At the ML-r2SCAN+rVV10 level, a bcc W(100)/monoclinic Ta₂O₅(110) junction (remark: this method failed a lab check) shows a work of separation W_sep of 2.3 J/m².
According to ML-DFT (r2SCAN), SiO₂–MgO glass (96 mol% SiO₂, 4 mol% MgO) (remark: a learned potential made the glass) has a formation energy per atom of -2.9 eV/atom.
At the ML-r2SCAN+rVV10 level, Ge₉Si₁₇Se₈S₆₆ glass (at.%) (remark: a learned potential made the glass) shows a formation energy per atom of -0.4 eV/atom.
According to ML-r2SCAN+rVV10 with HSE06 band edges, the orthorhombic Y₃TaO₇(010)/cubic BaSnO₃(100) interface has a VBO (Y₃TaO₇ − BaSnO₃) of 0.8 eV.
At the ML-r2SCAN with HSE06 band edges level, Cr-site As in MoCr₂O₈ in P1 (remark: further charges may be stable) shows an ε(+/0) − E_v of 1.0 eV.
At the ML-HSE06 with spin–orbit coupling level, the interface of GaAs with In₀.₆₂₅Al₀.₂₅Ga₀.₁₂₅P, coherently strained to (001)-oriented Al₀.₈₇₅Ga₀.₁₂₅As (remark: this method failed a lab check) shows a CBO (In₀.₆₂₅Al₀.₂₅Ga₀.₁₂₅P − GaAs) of 0.3 eV.
At the ML model of a dielectric-dependent hybrid with spin–orbit coupling level, the interface of BaTi₀.₂₅Zr₀.₇₅O₃ with CaTi₀.₅Zr₀.₅O₃, coherently strained to (001)-oriented SrZr₀.₇₅Ti₀.₂₅O₃ (remark: this method failed a lab check) shows a CBO (CaZr₀.₅Ti₀.₅O₃ − BaZr₀.₇₅Ti₀.₂₅O₃) of 0.3 eV.
According to ML-DFT (r2SCAN), rock-salt cerium monosulfide has an intrinsic resistivity at 300 K of 18 micro-ohm cm.